# Neural-network predictions for materials that may not exist

ML-r2SCAN+rVV10 predicts that Pd(111)/FeB-structured TiSi(210) (remark: this method failed a lab check) has a work of separation W_sep of 4.26 J m-2.